According to ML-r²SCAN, a dilute solid solution of gallium in Rh has a heat of solution with respect to the pure elemental solute of -1.23 eV.